Estimates, from a fitted model

Table. ML-estimated energy gap [eV].
LiSiHO3 7.76
ordered Mg<sub>0.5</sub>Cd<sub>0.5</sub>Te 2.37
Tl<sub>6</sub>MgTe<sub>2</sub>O<sub>10</sub> 2.65
Si<sub>2</sub>Sn 0.83
RbBBr<sub>4</sub> 5.35
InSb2O4Cl 2.79
Ba<sub>2</sub>As<sub>0.8</sub>Bi<sub>1.2</sub>Se<sub>5</sub> 1.09
Cr<sub>7</sub>Mn<sub>6</sub>O<sub>24</sub> 1.14
Cs<sub>4</sub>BiAs<sub>2.4</sub>Si<sub>0.6</sub>Se<sub>7</sub> 1.28
CaNa<sub>2</sub>O<sub>2</sub> 5.25
Cs<sub>6</sub>Dy<sub>21</sub>S<sub>33.32</sub>Se<sub>0.68</sub>Cl 2.35
Na<sub>2</sub>CaGeSe<sub>4</sub> 2.68
Gd<sub>4</sub>Ge<sub>3</sub>Te<sub>6</sub>O<sub>6</sub> 1.07
Ag3NbS3.05Se0.95 (P-43m) 2.28
Ba3Gd4O9 4.92
Ge<sub>0.3</sub>Sn<sub>0.7</sub>Bi<sub>4</sub>Te<sub>7</sub> 0.19
ZnCd<sub>2</sub>S<sub>3</sub> 2.72
Cs<sub>2</sub>AgSc<sub>0.22</sub>Sb<sub>0.78</sub>Br<sub>6</sub> 2.22
ordered Mg<sub>0.5</sub>Cd<sub>0.5</sub>SnP<sub>2</sub> 1.58
In<sub>2</sub>CsI<sub>7</sub> 2.78
Cu<sub>2</sub>SrGeSe<sub>2</sub>S<sub>2</sub> 2.19
Zn<sub>0.95</sub>Co<sub>0.05</sub>S 3.42
Rb<sub>5</sub>SiP<sub>3</sub> 1.56
In<sub>0.98</sub>Fe<sub>0.02</sub>N 0.99
NdCl0.99Br0.01O 4.67
Sr<sub>0.7</sub>Ba<sub>0.3</sub>LaAgSe<sub>2</sub>S 2.24
Ru<sub>2</sub>Ba<sub>2</sub>Se<sub>3</sub>S<sub>2</sub> 0.46
Sr<sub>3</sub>GeS<sub>5</sub> 3.11
NiP<sub>1.92</sub>Zn<sub>0.08</sub> 0.67
Ag2PtHgS4 1.14
PbMo<sub>0.85</sub>W<sub>0.15</sub>O<sub>4</sub> 3.47
Cu<sub>2</sub>TaRb<sub>2</sub>S<sub>4</sub> 2.66